Estimates, from a fitted model

For each compound: ML-estimated hardness [GPa]; ML-estimated volume per atom [Å³]
Si2RhW = 10 13.55
Cr0.0204Nb0.9996S2 = 3.8 19.39
Ta0.93Mo3.07 = 4.3 16.04
Sc3MgN [No. 221] = 7.2 18.12
KAu = 0.51 30.5
ScTa4C5 = 28 11.17
DyGaSeO6 [P-31c] = 7.7 11.65
In0.9CuZn0.1Se2 = 2.2 24.0
Nd0.5Dy0.5 = 0.50 32.5
PrCoSi = 6.1 19.22
GaZr2BiPd2 = 5.4 20.4
Sr2LaNbO6 = 6.3 14.84
Si0.8Rh0.2 = 10 15.06
GdGa1.62Ge0.38 [No. 63] = 3.7 20.9
Nb0.15V4.85SiB2 = 20 11.43
B3Ni2 = 21 7.88
KH2SbO4 = 2.2 12.09
ErAsOs = 6.8 18.49
Ce3Ga2 = 2.5 27.5
Rb2RhN2 = 2.7 23.5
Sc3Ge = 4.1 21.3
InPdS = 3.0 19.06
Sc2PB2Pt5 = 8 13.83
Na3BiS3 = 1.1 23.5
Au0.25Se0.75 = 1.2 24.3
Sr2SiS4 [P21/m] = 2.4 24.4
Sm5Co2B6 = 9 15.58
EuFeSeS4 = 2.5 21.8
Pr5Ir2B6 = 8 16.75
TiRuNiIn = 6.0 14.71
Tl2Sn(SbS3)2 = 0.48 26.3
Mn2.064Sb0.086Ir5Si2 [No. 127] = 8 13.82